Estimated by a model fitted to DFT

surrogate HSE06 predicts that interstitial Cu next to interstitial O in β-Ga2O3 (remark: shallow levels aren't counted) has a +1/0 level relative to the VBM of 2.66 eV.
ML-estimated HSE06 gives Mo on the Ga sublattice and the Y-on-Ga substitution side by side in wurtzite GaN (remark: shallow levels aren't counted) a E(+3/+2) − E_VBM of 0.81 eV.
ML-predicted HSE06 gives one Si atom in place of a host Ga atom and the Mn_i defect side by side in ZB GaAs a fixed-charge binding energy (q = +2) of -0.21 eV.
ML-estimated r2SCAN gives Ni migration by the interstitial mechanism in SiC (P63mc) (4H, charge +2) a migration barrier of 2.38 eV.
ML-estimated HSE06 gives W in place of one Hf atom beside Ti at a Hf site in m-HfO2 a complex binding energy, Ti_Hf(-2) + W_Hf(-1) → Ti_Hf–W_Hf(-3) of -0.37 eV.
ML-HSE06 gives the 1NN complex of Ag on the Ti sublattice with Sn on the Ti sublattice in anatase TiO2 (remark: shallow levels aren't counted) a transition level above valence band (+1/0) of 0.76 eV.
ML-estimated HSE06 predicts that a complex of Ga-site Ba and a vanadium interstitial defect in monoclinic InGaZnO4 (P2/m) (an ordered alloy) (remark: shallow levels aren't counted) has a (3+/2+) triple donor level above the valence band of 0.03 eV.
ML-HSE06 gives B on the In sublattice in the first coordination shell of substitutional La on the In site in bixbyite In2O3 (Ia-3) (remark: shallow levels aren't counted) a ε(+1/0) − E_V of 0.81 eV.
ML-predicted HSE06 predicts that Na at an interstitial site as a nearest neighbour of one F atom in an interstitial position in α-quartz SiO2 (remark: shallow levels aren't counted) has a transition level above valence band (0/-2) of 7.52 eV.
estimated HSE06 gives an Ag_Si substitution next to zirconium in place of one silicon atom in β-Si3N4 a neutral complex dissociation energy of 0.34 eV.
ML-HSE06 gives Sc on Al's site next to interstitial Li in zinc-blende AlAs a binding energy of the +1 complex of 0.13 eV.
surrogate HSE06 gives migration of interstitial iron in SnO (P4/nmm) (tetragonal, charge +3) a diffusion barrier of 0.7 eV.